Crystal  Space group  Theory  Result
Y₅Si₂As  P1  ML-r²SCAN  ω_p 1.44 eV
Cs₄I₃Br  Cmmm  ML-r2SCAN+rVV10  hole effective mass m_p* 3.4 m₀